Learned estimates of DFT results for real and hypothetical materials.

Within ML-r2SCAN+U and HSE06, RbFe3(SeO3)2F6 (P-3m1) is found to have a static relative permittivity of 9.
Within ML-r2SCAN+rVV10, C8H12N2PbO4S (Pmc21) is found to have an average electron effective mass of 2.3 mₑ.
Within ML-r2SCAN+rVV10, a-As11La20Sb10Se59 (remark: a learned potential made the glass) is found to have an elastic modulus of 30 GPa.
The (0 0 1) face of triclinic CrO4Rb4 (#2) was studied in ML-DFT (r2SCAN), where its r2SCAN Ead(OH) equals -1.0 eV.
Zr substituting for Lu (ZrLu) in thortveitite-type lutetium disilicate (under the most favorable growth conditions for the defect) was studied in ML-r2SCAN with HSE06 band edges (remark: further charges may be stable), where its formation energy ΔEf with the Fermi level at the center of the bandgap equals -0.6 eV.
Within ML-r2SCAN+rVV10, the (20-21) face of hexagonal CdCl2NO3Rb (#194) (from the bulk band edges) is found to have an ionisation energy of 7.2 eV.
Within ML-hybrid DFT (HSE06), the Mo self-interstitial (Mo_i) in tetragonal MoNd2Se6 (#142) (remark: further charges may be stable; 4f levels left out) is found to have a charge-state transition level (0/-) referenced to the VBM of 0.8 eV.
The Sc self-interstitial (Sc_i) in cubic Bi3Gd3O12Sc2 (#198) (under the most favorable growth conditions for the defect) was studied in ML-r2SCAN with HSE06 band edges (remark: further charges may be stable), where its formation energy ΔEf with the Fermi level at the center of the bandgap equals 3.6 eV.
tetragonal CrGaO6Ta (#102) was studied in ML-r2SCAN+U, where its mh equals 2.6 mₑ.
a-HfSiO4 with a Ru3Zr overlayer was studied in ML-DFT (r2SCAN) (remark: a learned potential made the glass), where its work per unit area to separate the interface without relaxation equals 1.9 J/m^2.
The (0 0 1) face of tetragonal DySbTl (#129) was studied in ML-r2SCAN+rVV10, where its work function equals 3.8 eV.
Within ML-DFT (r2SCAN), tetragonal Bi4Ga3NbO24Sr8 (#139) is found to have a bulk modulus of 143 GPa.